| Crystal | Functional | Remark | VBO (first layer relative to the second layer) [eV] |
|---|---|---|---|
| Mg0.125Zn0.875O/Cd0.1875Hg0.8125O interface, pseudomorphic on ZnO(0001) | ML-HSE06 + spin-orbit coupling | this method failed a lab check | -0.53 |
| InAs/Zn0.5625Mg0.4375S interface, pseudomorphic on In0.375Ga0.625As(001) | ML-HSE06 + spin-orbit coupling | this method failed a lab check | 1.80 |
| Ge0.875Sn0.125/Si0.6875Ge0.3125 on GaP(110) | ML-HSE06 + spin-orbit coupling | this method failed a lab check | 1.00 |
| InAs0.125P0.875/Hg0.25Cd0.1875Mg0.5625S on InP(001) | ML-HSE06 + spin-orbit coupling | this method failed a lab check | 1.09 |
| In0.25Al0.75As/Si0.84375Ge0.15625 interface, pseudomorphic on GaAs(110) | ML-HSE06 + spin-orbit coupling | this method failed a lab check | -0.30 |
| Si0.1875Ge0.8125/Si0.90625Ge0.09375 interface, pseudomorphic on Si0.125Ge0.875(110) | ML-HSE06 + spin-orbit coupling | this method failed a lab check | 0.40 |
| In0.75Ga0.25As/GaAs interface, pseudomorphic on GaAs(001) | ML-HSE06 + spin-orbit coupling | this method failed a lab check | 0.27 |
| GaAs0.375Sb0.625/Ge0.875Sn0.125 interface, pseudomorphic on GaAs(001) | ML-HSE06 + spin-orbit coupling | this method failed a lab check | -0.09 |
| Si0.09375Ge0.90625/GaAs on GaAs(001) | ML-HSE06 + spin-orbit coupling | this method failed a lab check | 0.50 |
| In0.8125Al0.1875As0.1875Sb0.8125/AlP interface, pseudomorphic on In0.625Al0.375Sb(001) | ML-HSE06 + spin-orbit coupling | this method failed a lab check | 0.50 |
| ZnSe0.9375Te0.0625/AlAs0.6875P0.3125 interface, pseudomorphic on In0.5625Ga0.4375As0.3125P0.6875(001) | ML-HSE06 + spin-orbit coupling | this method failed a lab check | -0.25 |
| In0.6875Ga0.3125As/Al0.375Ga0.625As0.875P0.125 interface, pseudomorphic on InP(001) | ML-HSE06 + spin-orbit coupling | this method failed a lab check | 0.10 |
| InAs0.4375P0.5625/Al0.3125Ga0.6875As0.625Sb0.375 interface, pseudomorphic on In0.25Al0.0625Ga0.6875As(110) | ML-HSE06 + spin-orbit coupling | this method failed a lab check | -0.29 |
| Al0.8125Ga0.1875As/Ge0.875Sn0.125 interface, pseudomorphic on AlAs0.9375P0.0625(001) | ML-HSE06 + spin-orbit coupling | this method failed a lab check | -1.36 |
| Cd0.5625Mg0.4375Se0.6875Te0.3125/Hg0.375Zn0.625Se0.625Te0.375 interface, pseudomorphic on InAs(001) | ML-HSE06 + spin-orbit coupling | this method failed a lab check | -0.48 |
| Al0.8125Ga0.1875As/AlP0.6875Sb0.3125 interface, pseudomorphic on Si0.75Ge0.25(110) | ML-HSE06 + spin-orbit coupling | this method failed a lab check | -0.29 |